Neural-network predictions for possibly hypothetical materials:

According to ML-r2SCAN, Al5Ga3Zn4O16 (No. 155) has an ε_∞ (r2SCAN) of 3.5.

According to ML-r2SCAN, Gd2GeI2 (P-3m1) has an ε_∞ (r2SCAN) of 11.